Surrogate-model predictions

Task: estimate the ML-estimated DFT-HSE06 result for the nitrogen-beryllium pair (NSi–BeSi) in 4H-SiC in P6_3mc, #186.
Answer: binding energy (positive if they attract) (Fermi level at mid-gap) 1.41 eV

Q: What does surrogate DFT-HSE06 give for the zirconium-bromine pair (ZrHf–BrO) in monoclinic HfO2?
A: The binding energy (positive if they attract) (Br_O(-1) + Zr_Hf(-1) → Br_O–Zr_Hf(-2)) is 0.35 eV.

Q: What does estimated DFT-HSE06 give for the tantalum-barium pair (TaBe–BaBe) in wurtzite BeO?
A: The binding energy (positive if they attract) (Ba_Be(-2) + Ta_Be(-1) → Ba_Be–Ta_Be(-3)) is 0.95 eV.

Task: estimate the estimated DFT-HSE06 result for the tantalum-gallium pair (TaSi–GaN) in beta-Si3N4 in P6_3/m, #176.
Answer: binding energy (positive if they attract) (Ga_N(-1) + Ta_Si(-1) → Ga_N–Ta_Si(-2)) 1.41 eV

Q: What does ML-estimated DFT-HSE06 give for As on Al's site next to Mg on Al's site in alpha-Al2O3 in R-3c?
A: The binding energy (positive if they attract) (As_Al(+2) + Mg_Al(-1) → As_Al–Mg_Al(+1)) is 1.03 eV.

Task: estimate the estimated DFT-HSE06 result for the phosphorus-magnesium pair (PGa–MgGa) in zinc-blende GaAs in F-43m, #216.
Answer: binding energy (positive if they attract) (Mg_Ga(-1) + P_Ga(+1) → Mg_Ga–P_Ga(0)) 0.41 eV

Task: estimate the ML-estimated DFT-HSE06 result for C on S's site next to Ca on Zn's site in zinc-blende ZnS in F-43m.
Answer: binding energy (positive if they attract) (between neutral defects) 0.5 eV

Task: estimate the surrogate DFT-HSE06 result for Ag on Y's site next to Si on O's site in cubic Y2O3 in Ia-3.
Answer: binding energy (positive if they attract) (between neutral defects) 5.82 eV

Q: What does ML-predicted DFT-HSE06 give for the zirconium-titanium pair (ZrIn–TiIn) in InGaZnO4 in P2/m, #10 (an ordered alloy)?
A: The binding energy (positive if they attract) (Fermi level at the valence band's top) is -0.15 eV.

Q: What does ML-estimated DFT-HSE06 give for the gallium-magnesium pair (Ga_i–Mg_Ga) in β-Ga2O3?
A: The binding energy (positive if they attract) (Mg_Ga(-1) + Ga_i(+3) → Mg_Ga–Ga_i(+2)) is 2 eV.

Task: estimate the ML-DFT-HSE06 result for Si on N's site next to interstitial F in wurtzite GaN in P63mc.
Answer: binding energy (positive if they attract) (Si_N(+1) + F_i(-1) → Si_N–F_i(0)) 1.75 eV

Q: What does ML-estimated DFT-HSE06 give for the lithium-carbon pair (LiGa–CGa) in CuAu-I ordered InGaAs2 in P-4m2, #115 (an ordered alloy)?
A: The binding energy (positive if they attract) (between neutral defects) is 1.25 eV.

Task: estimate the ML-estimated DFT-HSE06 result for Al on Si's site next to Nb on Si's site in alpha-quartz SiO2 in P3221.
Answer: binding energy (positive if they attract) (Fermi level at mid-gap) 1.14 eV

Task: estimate the ML-estimated DFT-HSE06 result for the indium-bromine pair (InAl–BrN) in w-AlN.
Answer: binding energy (positive if they attract) (Fermi level at the valence band's top) -0.01 eV

Q: What does ML-estimated DFT-HSE06 give for the potassium-gallium pair (K_i–Ga_Zr) in monoclinic ZrO2 in P2_1/c, #14?
A: The binding energy (positive if they attract) (Ga_Zr(0) + K_i(+1) → Ga_Zr–K_i(+1)) is 0.65 eV.

Q: What does surrogate DFT-HSE06 give for Cl on O's site next to S on O's site in anatase TiO2 in I41/amd?
A: The binding energy (positive if they attract) (between neutral defects) is -0.02 eV.

Q: What does ML-predicted DFT-HSE06 give for the carbon-beryllium pair (CO–BeSi) in Si2N2O in Cmc2_1, #36?
A: The binding energy (positive if they attract) (Be_Si(-2) + C_O(-1) → Be_Si–C_O(-3)) is -2 eV.

Task: estimate the ML-predicted DFT-HSE06 result for the cadmium-boron pair (CdMg–BMg) in rock-salt MgO.
Answer: binding energy (positive if they attract) (Fermi level at the valence band's top) 0.17 eV

Task: estimate the estimated DFT-HSE06 result for the manganese-zinc pair (Mn_i–Zn_Zr) in HfZrO4 in Pc, #7 (an ordered alloy).
Answer: binding energy (positive if they attract) (between neutral defects) 5.91 eV

Task: estimate the estimated DFT-HSE06 result for Ru on Ge's site next to Sb on Si's site in zinc-blende SiGe in F-43m (an ordered alloy).
Answer: binding energy (positive if they attract) (Fermi level at the valence band's top) -0.3 eV

Task: estimate the ML-estimated DFT-HSE06 result for Cl on N's site next to In on B's site in BN in F-43m.
Answer: binding energy (positive if they attract) (Cl_N(+1) + In_B(0) → Cl_N–In_B(+1)) 0.5 eV

Q: What does estimated DFT-HSE06 give for the magnesium-fluorine pair (MgLa–FO) in rhombohedral perovskite LaAlO3?
A: The binding energy (positive if they attract) (F_O(+1) + Mg_La(0) → F_O–Mg_La(+1)) is 0.22 eV.

Q: What does ML-DFT-HSE06 give for Au on Si's site next to interstitial N in diamond cubic Si in Fd-3m?
A: The binding energy (positive if they attract) (Au_Si(-1) + N_i(0) → Au_Si–N_i(-1)) is 1.41 eV.

Task: estimate the ML-predicted DFT-HSE06 result for P on Hf's site next to Te on O's site in HfSiO4 in I41/amd.
Answer: binding energy (positive if they attract) (P_Hf(-3) + Te_O(-1) → P_Hf–Te_O(-4)) 1.55 eV

Q: What does estimated DFT-HSE06 give for the iron-titanium pair (Fe_i–Ti_Sr) in tetragonal SrTiO3 in I4/mcm, #140?
A: The binding energy (positive if they attract) (Ti_Sr(0) + Fe_i(0) → Ti_Sr–Fe_i(0)) is 0.57 eV.

Task: estimate the ML-predicted DFT-HSE06 result for the silicon-aluminum pair (SiW–AlW) in 2H-WS2 in P6_3/mmc, #194.
Answer: binding energy (positive if they attract) (Al_W(-1) + Si_W(-1) → Al_W–Si_W(-2)) 0.09 eV